Estimates, from a fitted model

For each compound: ML-estimated linear thermal expansion coefficient [10⁻⁶/K]; ML-estimated Young's modulus E [GPa]; ML-estimated formation enthalpy [eV atom⁻¹]; ML-estimated polycrystalline shear modulus [gigapascals]
Hf$_{2}$CS$_{0.08}$Se$_{0.92}$: 8.7, 258, -1.36, 108
Mg$_{2}$Sr$_{10}$Sb$_{9}$ [P4$_{2}$/mnm]: 16.0, 53, -1.08, 21.9
AgInZn$_{2}$Se$_{4}$: 7.1, 56, -0.64, 20.6
Mo$_{3}$O$_{4}$: 7.4, 169, -1.79, 63
BaFe2V2O8: 9.6, 104, -2.39, 39.7
Hf$_{2}$TeN: 9.7, 164, -1.37, 65
BaH$_{2}$S$_{2}$: 18.1, 26.3, -1.14, 10.4
As$_{8}$S$_{3.24}$O$_{4.86}$: 27.8, 24.9, -0.68, 10.2